orthorhombic Ni1 O6 Sb2 [Pnnm] by ML-r2SCAN+U (remark: without LO-TO splitting) → highest phonon wavenumber at q = 0 (without LO–TO splitting) 789 cm-1
Mn2HfTeO6 [P21/c] by ML-r2SCAN+U (remark: without LO-TO splitting) → highest phonon wavenumber at q = 0 (without LO–TO splitting) 756 cm-1
Cs2C12Te3 [P2/m] by ML-DFT-r2SCAN (remark: without LO-TO splitting) → highest phonon wavenumber at q = 0 (without LO–TO splitting) 1386 cm-1
monoclinic C$_{14}$H$_{16}$Ag$_2$I$_6$N$_6$O$_8$S$_2$ [C2/m] by ML-r2SCAN+rVV10 (remark: without LO-TO splitting) → highest phonon wavenumber at q = 0 (without LO–TO splitting) 3688 cm-1
Mn2Ti3SnO12 [P-421m] by ML-DFT-r2SCAN (remark: without LO-TO splitting) → highest phonon wavenumber at q = 0 (without LO–TO splitting) 822 cm-1
NaLuB2SeSO2 [P-1] by ML-DFT-r2SCAN (remark: without LO-TO splitting) → highest phonon wavenumber at q = 0 (without LO–TO splitting) 1517 cm-1
rhombohedral ordered Mg$_{1.5}$Cd$_{0.5}$TiSi$_2$O$_8$ [R3] by ML-r2SCANh (remark: without LO-TO splitting) → highest phonon wavenumber at q = 0 (without LO–TO splitting) 1040 cm-1
orthorhombic Ag1 Cd1 O4 V1 [Pnma] by ML-r2SCAN+U (remark: without LO-TO splitting) → highest phonon wavenumber at q = 0 (without LO–TO splitting) 877 cm-1
rhombohedral O12 Pt2 Rb4 Se1 Te1 [R$\bar{3}$] by ML-DFT-r2SCAN (remark: without LO-TO splitting) → highest phonon wavenumber at q = 0 (without LO–TO splitting) 700 cm-1
tetragonal Be1 S8 Si2 Zn3 [I$\bar{4}$] by ML-r2SCANh (remark: without LO-TO splitting) → highest phonon wavenumber at q = 0 (without LO–TO splitting) 586 cm-1
orthorhombic Be3 H4 Ni1 [Cmcm] by ML-DFT-r2SCAN (remark: without LO-TO splitting) → highest phonon wavenumber at q = 0 (without LO–TO splitting) 2113 cm-1
tetragonal Ag7 In2 P1 S10 V2 [I$\bar{4}$m2] by ML-r2SCAN+rVV10 (remark: without LO-TO splitting) → highest phonon wavenumber at q = 0 (without LO–TO splitting) 464 cm-1